According to ML-r2SCAN+U, the (11-20) surface of Pd3U7O19 (space group R3m) has a surface formation energy of 1.02 J m⁻². According to ML-r2SCAN meta-GGA, the (010) surface of C9H15GdO12 (space group Cc, #9) has a surface formation energy of 0.34 J m⁻². At the ML-r2SCAN meta-GGA level, the (101) surface of Cs3GeTe3 (space group C2/c) shows a surface formation energy of 0.19 J m⁻². According to ML-r2SCAN meta-GGA, the (100) surface of Co2CuGe (space group Fm-3m) has a surface formation energy of 2.12 J m⁻². According to ML-r2SCAN meta-GGA, the (10-14) surface of Zr2NaN3 (space group P6_3/mmc, #194) has a surface formation energy of 1.43 J m⁻². According to ML-r2SCAN+rVV10, the (0001) surface of N3As4 (space group P-3m1, #164) has a surface formation energy of 0.16 J m⁻². At the ML-r2SCAN meta-GGA level, the (114) surface of Pu3O4Te (space group P4/mmm, #123) shows a surface formation energy of 0.78 J m⁻². At the ML-r2SCAN meta-GGA level, the (100) surface of BeBaH2F2 (space group Pnma, #62) shows a surface formation energy of 0.45 J m⁻².